Surrogate-model predictions for known or invented materials

compound & symmetry & method & result \\
\hline
C$_{2}$H$_{13}$PO$_{12}$Se$_{2}$U & P$\bar{1}$ & ML-HSE06 & predicted least direct gap with spin-orbit coupling 4.38 eV \\
TeH$_{21}$C$_{17}$ & C2 & ML-r2SCAN+rVV10 & predicted least direct gap 2.22 eV \\
Ag1 Bi1 S2 & Pnma & ML-r2SCAN+rVV10 & predicted least direct gap 1.41 eV \\
Cu1 Sb1 Se1 Te1 & R3m & ML-PBEsol & net magnetic moment 0.000 μB per atom \\
B4 C1 In2 Y6 & Cmmm & ML-r2SCAN & least unscreened plasma energy over polarisations 1.83 eV \\
F6 Pd1 Rb2 & P321 & ML-r2SCAN & mean longitudinal polar phonon 22.9 meV \\
ZnAgAs4Rh2 & R3m & ML-r2SCAN & interband ε2 (1 eV) 21.4 \\
Cu10 Sr1 Y1 & Pmmm & ML-r2SCAN & reflectance (550 nm) 58.7 % \\
Cr3Ge & Pnma & ML-r2SCAN+rVV10 & resistivity times mean free path along worst axis 46.7 ×10⁻¹⁶ Ω m² \\
P212121 GeF2(101) on R-3m CaCN2(01-12) & - & ML-r2SCAN+rVV10 & interface dipole 0.79 eV \\
Ag8 Ba5 Cu3 Y6 & Amm2 & ML-r2SCAN & interband ε2 (0.5 eV) 80 \\
Ac3 Cu3 Mo8 P9 & P$\bar{3}$ & ML-r2SCAN & daylight through a 10 nm film 22.4 % \\